ML-DFT (r2SCAN) gives Y$_4$HfMg$_3$Ni$_2$Au$_{11}$ in Pmmn a plasma frequency of 4.06 eV. ML-DFT (r2SCAN) gives Ba$_3$LaY$_8$Sn$_{16}$ in Immm a plasma frequency of 2.28 eV. ML-r²SCAN+rVV10 gives Ti$_5$H$_4$S$_2$ in I4/mmm a plasma frequency of 2.83 eV. ML-DFT (r2SCAN) predicts that Ca3Y3Ru4 in Amm2 has a plasma frequency of 2.19 eV.